Rough figures, taken from calculations and perturbed at random

Calculations on Sr on Hf's site next to interstitial Cu in monoclinic HfO2 (space group P21/c) with approximate hybrid DFT (HSE06) (remark: the host may rearrange around Sr_Hf–Cu_i(-3)) yield a (-1/-3) transition level above the valence band of 5.2 eV.

Calculations on the (F<sub>i</sub>–N<sub>O</sub>) defect complex in InGaZnO<sub>4</sub> (IGZO) (space group P2/m, monoclinic) (alloy in an ordered configuration) with approximate hybrid DFT (HSE06) (remark: N_O–F_i can rearrange into a lower defect) yield a (-1/-2) double acceptor level above the valence band of 2.33 eV.

Calculations on the (H<sub>i</sub>–H<sub>i</sub>) defect complex in ZnSe (zinc(II) selenide) with approximate hybrid DFT (HSE06) yield a (+2/0) transition level above the valence band of 0.37 eV.

Calculations on the (v<sub>Ga</sub>–Sc<sub>Ga</sub>) defect complex in GaN (gallium(III) nitride) with approximate hybrid DFT (HSE06) (remark: Sc_Ga–v_Ga can rearrange into a lower defect) yield a (-1/-2) double acceptor level above the valence band of 1.99 eV.

Calculations on the (Zn<sub>Al</sub>–La<sub>Al</sub>) defect complex in sapphire (aluminium oxide) with approximate hybrid DFT (HSE06) (remark: La_Al–Zn_Al(+3) may not be converged; the host may rearrange around La_Al–Zn_Al(+2); the host may rearrange around La_Al–Zn_Al(+3)) yield a (+3/+2) triple donor level above the valence band of -0.03 eV.

Calculations on the (H<sub>i</sub>–C<sub>Si</sub>) defect complex in zinc-blende Si<sub>0.5</sub>Ge<sub>0.5</sub> (space group F-43m, cubic) (alloy in an ordered configuration) with approximate hybrid DFT (HSE06) (remark: C_Si–H_i(+1) can rearrange into a lower defect; C_Si–H_i can rearrange into a lower defect) yield a (+1/0) donor level above the valence band of 0.3 eV.

With approximate hybrid DFT (HSE06), we obtain for As on Si's site next to a vacancy of O in alpha-quartz SiO2 (space group P3221) (remark: the host may rearrange around As_Si–v_O(+1)) a (+1/0) donor level above the valence band of 5.12 eV.

With approximate hybrid DFT (HSE06), we obtain for the (C<sub>B</sub>–Be<sub>B</sub>) defect complex in h-boron nitride a (0/-1) acceptor level above the valence band of 4.66 eV.

Calculations on the point defect Ca<sub>Al</sub> in AlN (aluminum nitride) with approximate hybrid DFT (HSE06) yield a (+1/0) donor level above the valence band of 0.26 eV.

Calculations on the point defect v<sub>N</sub> in sinoite (disilicon dinitride oxide) with approximate hybrid DFT (HSE06) (remark: v_N(0) can rearrange into a lower defect; v_N can rearrange into a lower defect) yield a (+1/0) donor level above the valence band of 2.87 eV.

With approximate hybrid DFT (HSE06), we obtain for the (Na<sub>Ca</sub>–Na<sub>Ca</sub>) defect complex in CaF<sub>2</sub> (calcium fluoride) (space group Fm-3m, cubic) a (0/-1) acceptor level above the valence band of 1.73 eV.

Calculations on the (v<sub>Sr</sub>–v<sub>Sr</sub>) defect complex in tetragonal strontium titanium oxide with approximate hybrid DFT (HSE06) (remark: sensitive to the host's soft mode; the perfect host can distort, which the reference lacks; the host may rearrange around v_Sr–v_Sr(0); the host may rearrange around v_Sr–v_Sr(-1)) yield a (0/-1) acceptor level above the valence band of 0.39 eV.

With approximate hybrid DFT (HSE06), we obtain for Be on C's site next to Mg on C's site in C (space group Fd-3m) a (-1/-2) double acceptor level above the valence band of 3.03 eV.

With approximate hybrid DFT (HSE06), we obtain for the (N<sub>O</sub>–Ga<sub>Mg</sub>) defect complex in MgO (magnesia) a (+2/+1) double donor level above the valence band of 0.28 eV.